Every entry in this file is a machine-learned estimate of what the listed functional would return, not a calculated or measured result. Some random noise has been added.

Using ML-r²SCAN, we find that the dopant segregation energy (positive if the dopant prefers the semiconductor interior to every interface site) for the oxygen interstitial at the interface of WSi₂ (MoSi2 type) on Si(001) (remark: an idealized interface) is -0.7 eV.
This section concerns carbon occupying one Si site at the junction of Na and Si(001) (remark: an idealized interface), whose bulk-to-interface transfer energy (dopant energy at the best interface site minus that in the semiconductor) in ML-r²SCAN is 0.2 eV.
Applied to beryllium substituting for Si at the buried interface of LaSi₂ (ThSi2 type)-covered SiGe(001) (remark: an idealized interface), ML-r²SCAN gives the best-site segregation energy (interface minus semiconductor interior) as -1.2 eV.
ML-r²SCAN puts the best-site segregation energy for a single sulfur atom replacing Si at the Si(001) face beneath a layer of VGe₂ (remark: an idealized interface) at -2.0 eV.
ML-r²SCAN puts the segregation energy (best interface site versus semiconductor bulk, negative values favour pile-up) for aluminum substituting for Si where Cr₃Si meets SiGe(001) (remark: an idealized interface) at about -0.3 eV.
The entry for interstitial copper at the Ge(001) face beneath a layer of amorphous Zr₀.₂Ti₀.₈O₂ (remark: an idealized interface; a learned potential made the glass) records the ML-r²SCAN dopant segregation energy (positive if the dopant prefers the semiconductor interior to every interface site) as -0.8 eV.
We report the ML-r²SCAN dopant segregation energy for the cobalt interstitial at the interface of PdGe (MnP type) on Si(111) (remark: an idealized interface) as -1.9 eV.
ML-r²SCAN best-site segregation energy (interface minus semiconductor interior) for amorphous Ta₀.₇La₀.₃O₂.₂ on Si(001) with phosphorus substituting for Si at the interface (remark: an idealized interface; a learned potential made the glass): -0.4 eV.
For the interfacial segregation energy (energy at the preferred interface site, taking the semiconductor interior as zero) of a single aluminum interstitial sitting between the YGe film and the Si(110) surface (remark: an idealized interface), ML-r²SCAN yields -3.44 eV.
ML-r²SCAN predicts the interface segregation energy (lowest-energy interface site minus semiconductor bulk site) for interstitial sodium placed at the amorphous Y₀.₉Hf₀.₁O₁.₅₅-on-SiGe₃(001) interface (remark: an idealized interface; a learned potential made the glass) to be -3.0 eV.
We report the ML-r²SCAN best-site segregation energy for the oxygen interstitial at an interface site in the Pd₂Ge/Si(111) stack (remark: an idealized interface) as about 0.0 eV.
